{"formula": "AlSi3(100) surface", "sg": "I-42d, no. 122", "xc": "ML-RPBE", "RPBE-calculated oxygen adsorption energy ΔE_O* [eV]": -1.5}
{"formula": "MgWO4(010) surface", "sg": "P2/c, no. 13", "xc": "ML-RPBE", "RPBE-calculated hydrogen adsorption energy ΔE_H* [eV]": 1.0}